Calculated results with some random noise added

Compound; Symmetry; System; Method; Remark; Result
HfZrO4; Pc; Mg on Hf's site next to Y on Zr's site, an ordered alloy; approximate HSE06 hybrid DFT; "the host may rearrange around Mg_Hf–Y_Zr(0); the host may rearrange around Mg_Hf(+1); a lower state of Mg_Hf(+1) may be missing"; association energy ((Mg_Hf-Y_Zr)[0] from Mg_Hf[+] + Y_Zr[−], isolated defects minus complex) 0.82 eV
4H-SiC; P63mc; P on C's site next to interstitial H; approximate HSE06 hybrid DFT; -; association energy ((P_C-H_i)[2+] from P_C[+] + H_i[+], isolated defects minus complex) -0.57 eV